Estimates, from a fitted model

Lab notebook, p. 12: Dy3Cd2Co3S11, ML-estimated enthalpy of formation from the elements = -1.21 eV per atom
Lab notebook, p. 12: Ni3Al2(TeO4)3, ML-estimated enthalpy of formation from the elements = -1.77 eV per atom
Lab notebook, p. 12: Rb2HfCl6 (Fm-3m, #225), ML-estimated enthalpy of formation from the elements = -2.29 eV per atom
Lab notebook, p. 12: SeH2, ML-estimated enthalpy of formation from the elements = -0.09 eV per atom
Lab notebook, p. 12: SrSO3, ML-estimated enthalpy of formation from the elements = -2.44 eV per atom
Lab notebook, p. 12: V5Ga3B, ML-estimated enthalpy of formation from the elements = -0.42 eV per atom
Lab notebook, p. 12: NiReSi, ML-estimated enthalpy of formation from the elements = -0.40 eV per atom
Lab notebook, p. 12: NdV2, ML-estimated enthalpy of formation from the elements = 0.12 eV per atom
Lab notebook, p. 12: Sn2SO6, ML-estimated enthalpy of formation from the elements = -1.46 eV per atom
Lab notebook, p. 12: CI2, ML-estimated enthalpy of formation from the elements = 0.55 eV per atom
Lab notebook, p. 12: Be3Sn3Sb7Ga, ML-estimated enthalpy of formation from the elements = -0.04 eV per atom
Lab notebook, p. 12: Fe2AsHO5, ML-estimated enthalpy of formation from the elements = -1.50 eV per atom
Lab notebook, p. 12: CaEr2O4, ML-estimated enthalpy of formation from the elements = -3.64 eV per atom
Lab notebook, p. 12: MnH4NO4, ML-estimated enthalpy of formation from the elements = -0.92 eV per atom
Lab notebook, p. 12: Fe0.9934Ti0.0018Co0.0014Mn0.0014S1.002, ML-estimated enthalpy of formation from the elements = -0.54 eV per atom
Lab notebook, p. 12: Cu2.1Ag0.9AsSe4, ML-estimated enthalpy of formation from the elements = -0.15 eV per atom